Machine-learning estimates for possibly hypothetical materials (not first-principles results):

SrScGaPd2 (P4/mmm) by ML-r2SCAN → Im(ε) at 633 nm 13.6
CeNpSc$_{3}$Se (Fd$\bar{3}$m, cubic) by ML-r2SCAN+rVV10 → Im(ε) at 633 nm 18.3
Ca$_{14}$AlGePd$_{28}$C$_{7}$ (I4$_{1}$/amd, tetragonal) by ML-r2SCAN → Im(ε) at 633 nm 15.3
GdNi$_{2}$Ge$_{2}$ (I4/mmm, tetragonal) by ML-r2SCAN → Im(ε) at 633 nm 10.2
Ni2RhAg (P4/mmm) by ML-r2SCAN → Im(ε) at 633 nm 22.0
V$_{4}$TiTa$_{3}$N$_{8}$ (R$\bar{3}$m, rhombohedral) by ML-r2SCAN → Im(ε) at 633 nm 16.2
Sc$_{2}$RhGe$_{2}$ (P4/mbm, tetragonal) by ML-r2SCAN → Im(ε) at 633 nm 16.3
Hf$_{3}$N$_{2}$ (R$\bar{3}$m, rhombohedral) by ML-r2SCAN → Im(ε) at 633 nm 17.1
Pd2Pt6Mn (P42/mnm) by ML-r2SCAN → Im(ε) at 633 nm 21.9
YbAl$_{2}$Sb$_{2}$ (P$\bar{3}$m1, trigonal) by ML-r2SCAN+rVV10 → Im(ε) at 633 nm 5.8
Sn$_{3}$H$_{2}$Pd$_{4}$Au (R$\bar{3}$m, rhombohedral) by ML-r2SCAN → Im(ε) at 633 nm 13.8
ScNiPtFe (I$\bar{4}$m2, tetragonal) by ML-r2SCAN → Im(ε) at 633 nm 27.9
Mg$_{2}$Ni$_{9}$Al$_{16}$ (Immm, orthorhombic) by ML-r2SCAN → Im(ε) at 633 nm 17.2
AlZr5In3 (P63/mcm) by ML-r2SCAN → Im(ε) at 633 nm 19.4
IrTiAu$_{2}$ (P4/mmm, tetragonal) by ML-r2SCAN → Im(ε) at 633 nm 28.6
YOsGe3 (I4mm) by ML-r2SCAN → Im(ε) at 633 nm 25.1